ML estimates for possibly hypothetical materials (not first-principles results)

rhombohedral GdRu3O12 in R3c by ML-r²SCAN → vibrational free energy (50 K) 65.2 meV/atom
monoclinic RbGaP3 in P21/c by ML-r²SCAN+rVV10 → vibrational free energy (50 K) 39.0 meV/atom
monoclinic Ag3TaF8 in C2/c by ML-r²SCAN → vibrational free energy (50 K) 41.4 meV/atom
cubic CdRh2S4 in Fd-3m by ML-r²SCAN → vibrational free energy (50 K) 44.7 meV/atom